{"formula": "Re3Ta on top of amorphous Al2O3", "xc": "ML-r2SCAN", "remark": "a learned potential made the glass", "work per unit area to separate the interface without relaxation [J m-2]": 2.7}
{"formula": "InCuDy", "sg": "P-62m", "xc": "ML-r2SCAN", "free-carrier plasma frequency [eV]": 3.6}
{"formula": "Si1−xGex (x = 0.875)/Si1−xGex (x = 0.5) heterojunction on GaAs(001)", "xc": "ML-HSE06 + SOC", "remark": "this method failed a lab check", "valence-band offset (first layer minus the second layer) [eV]": 0.2}
{"formula": "V2NiO6", "sg": "P63mc", "xc": "ML-r2SCAN", "effective hole mass [mₑ]": 5}
{"formula": "AuAl3Zr4", "sg": "P-1", "xc": "ML-r2SCAN", "free-carrier plasma frequency [eV]": 2.8}
{"formula": "crystalline Zr3TiN4 on top of amorphous HfO2", "xc": "ML-r2SCAN", "remark": "a learned potential made the glass", "work per unit area to separate the interface without relaxation [J m-2]": 2.2}
{"formula": "AlLiSi2O6", "sg": "C2/c", "case": "B_Si", "xc": "ML-HSE06", "remark": "further charges may be stable", "transition level ε(-/0) measured from the VBM [eV]": 1.5}
{"formula": "amorphous Ta0.67Ti0.18Hf0.15O2.335", "xc": "ML-r2SCAN+rVV10", "remark": "a learned potential made the glass", "energy of formation [eV per atom]": -3.2}
{"formula": "tetragonal SrS2 (100) on top of tetragonal ZrO2 (100), lattice match 2", "xc": "ML-r2SCAN+rVV10", "remark": "this method failed a lab check", "W_sep [J m-2]": 1.1}
{"formula": "Rh2SrGeP", "sg": "P1", "xc": "ML-r2SCAN", "room-temperature resistivity [uOhm cm]": 57}
{"formula": "cubic K2Pt (111)/cubic CdTe (111)B", "xc": "ML-r2SCAN+rVV10 with HSE06 band edges", "valence-band offset (film minus the substrate) [eV]": 0.2}
{"formula": "Pd5HoSi", "sg": "P4/mmm", "xc": "ML-r2SCAN", "elastic shear modulus [GPa]": 63}